These calculated values have been blurred a little, so none is exact.

According to approximate r²SCAN, the activation energy of diffusion for vacancy-mediated silicon diffusion on the platinum sublattice in fcc Pt (remark: The final single points moved r2SCAN's barrier by -0.10 eV, so it depends on the k-points, or on which electronic state a run finds) equals 0.79 eV.
The value we adopt for the approximate HSE (2+/4+) thermodynamic transition level above the valence band edge of a defect pair of a carbon atom occupying an oxygen lattice site and a lanthanum atom occupying an aluminum lattice site in alpha-Al2O3 (#167) (remark: C_O–La_Al(+4) may not be converged; the host may rearrange around C_O–La_Al(+2); the host may rearrange around C_O–La_Al(+4)) is 1.74 eV.
Within the approximate HSE approximation, the (2-/1-) thermodynamic transition level above the valence band edge for a defect pair of a fluorine atom occupying an oxygen lattice site and a hafnium atom occupying an aluminum lattice site in θ-Al2O3 takes the value 6.74 eV.
When the Si1−xGex (x = 0.4375)/Si1−xGex (x = 0.84375) heterojunction, pseudomorphic on Ge(001) is treated with approximate HSE06 + spin-orbit coupling, the CBO (Si0.15625Ge0.84375 relative to Si0.5625Ge0.4375) is about 0.7 eV.
The approximate r²SCAN data give the upper-bound migration barrier for 3D percolation for copper interstitial migration in α-quartz GeO2 (doubly positive, unpaired electrons: 1) as about 1.1 eV.
The entry for H migration by the interstitial mechanism in GeO2 (P3121, α-quartz, charge +1) records the approximate HSE Em (3D) as about 0.19 eV.
The short answer is that the approximate r²SCAN E_seg (from bulk Si) for Ge on (110) Si with Se substitution for either Ge or Si at the interface (0.8×10¹⁴ atoms/cm²) is about -0.1 eV.
The approximate HSE06 + spin-orbit coupling prediction for the CBO (ZnTe relative to Hg0.25Zn0.75S0.125Te0.875) of the Hg0.25Zn0.75S0.125Te0.875/ZnTe heterojunction, pseudomorphic on GaSb(001) is about 0.71 eV.
As for a defect pair of a silicon atom occupying a boron lattice site and a nitrogen monovacancy in c-BN, the (2-/1-) thermodynamic transition level above the valence band edge with approximate r²SCAN comes out at about 4.11 eV.
Applied to a defect pair of interstitial oxygen and interstitial oxygen in monoclinic ZrO2, approximate HSE gives the metastable (3-/2-) thermodynamic transition level above the valence band edge as 3.5 eV.
